Estimates, from a fitted model

For each compound: ML-estimated highest zone-center phonon frequency [meV]; ML-estimated mean atomic volume [Å³/atom]; ML-estimated melting point [K]; ML-estimated formation enthalpy [eV atom⁻¹]
BaCa(CrO₄)₂: 120, 14.77, 1400, -2.46
Bi₀.₉₄Gd₀.₀₆FeO₃: 82, 12.82, 1400, -1.55
LuO₃Y (Ia3̄, cubic): 77, 14.43, 2600, -3.93
CaNi₃O₅: 80, 10.04, 1600, -1.60
Fe₂SO₆: 150, 11.39, 1200, -1.61
Cs₂LiO(CaN)₆: 110, 18.29, 1300, -1.05
CuZrN2: 87, 11.96, 1900, -0.94
Rb₂ReI₆: 24, 40.3, 830, -0.83
K2PtGeO5: 100, 15.09, 1300, -1.61
Sr₂.₂Yb₀.₁Er₀.₀₁₅F₀.₈: 23, 37.5, 1100, -1.56
CoVH₄O₆: 330, 9.20, 790, -1.46
Li₃EuO₃: 77, 10.67, 1600, -2.60
Cs2SCl6: 47, 29.6, 760, -1.24
RbNd₂AlO₅: 93, 14.59, 2000, -3.37
NiC₀.₈₅Zr₀.₁₅N₂: 250, 10.42, 1400, -0.08
BaCrCl5: 43, 25.6, 910, -2.05
RbB2Au: 160, 20.3, 1200, -0.08
Sr2Fe0.42Ni0.58Te0.91O6 (C2/m): 93, 12.44, 1800, -2.30
FeCrO4: 110, 12.28, 1300, -1.72
Gd3.35Ti1.65Si3: 42, 21.4, 1900, -0.80
Rb₈Ba₃O₁₈: 120, 19.60, 940, -1.46
Mg2NiSO6: 140, 10.88, 1500, -2.23
Ni₂OF₂ (C2/m, monoclinic): 71, 10.40, 1700, -1.85
Br3N (Pnma): 99, 29.8, 240, 0.19